Neural-network predictions for materials that may not exist (not calculations)

We ran ML-r2SCAN on a-W–Se–S (47 at.% W, 46 at.% Se and 7 at.% S) (remark: a learned potential made the glass) and found that its static k value is 15.1.